Predictions of a model fitted to DFT:

At the ML-r2SCAN+rVV10 level, InGaN₂(010) [wurtzite (10-10)]/SnO(001) (remark: this method failed a lab check) shows a work of separation of 0.8 J/m^2.
At the ML-r2SCAN with HSE06's shift level, amorphous Hf57Zr25Al13Mg5 oxynitride with 22% N (remark: a learned potential made the glass; this method failed a lab check) shows a predicted Eg (Tauc) of 3.8 eV.
At the ML-r²SCAN level, the Ni₃Sn₄–ZnO(101̄0) interface shows an interfacial energy per unit area (γ_int) of 1.1 J/m^2.
According to ML-r2SCAN+rVV10, Mg₃Y₃ScAl₆Sn₃O₂₄ in R3̄c has a compression modulus of 180 GPa.